Surrogate-model predictions

[ML-HSE06] aluminium nitride in P63mc, hexagonal, migration of the Mn interstitial, wurtzite, +1 charge state: migration barrier = 1.67 eV
[ML-predicted HSE06] carborundum in F-43m, cubic, V_C-mediated Ru_C diffusion, 3C, +2 charge state: migration barrier = 6.28 eV